Estimates for ideal, clean interfaces

- Ta2Ni(110) (I4/mcm)/tin tungstate (010) (Pnna): ML-r²SCAN+rVV10 (remark: this method failed a lab check: work of separation) work of separation 2.48 J/m^2